Predictions of a model fitted to DFT.

Q: What does ML-HSE06 give for ScNa2SbS4 (Imma, orthorhombic)?
A: The E_form is -1.30 eV/atom.